Crystal; Symmetry; Method; Result
LiAgSiSe3; P21/m, monoclinic; ML-r²SCAN; distance to the next valence band 0.26 eV
Sr3WN4; P-421c, tetragonal; ML-r2SCAN + spin-orbit coupling; conduction spin splitting coefficient α 0.060 eV Å